Neural-network predictions (not calculations).

When HgIn17PdTe18 (Pmn21) is calculated with ML-HSE06, the predicted band gap is 0.19 eV.